Approximate values from a learned model for real and hypothetical materials (not first-principles results)

Compound; Symmetry; Theory; Estimated band-gap energy (incl. SOC) [eV]
YAg₂GaSe₄; P1, #1; ML-HSE06 hybrid DFT; 1.4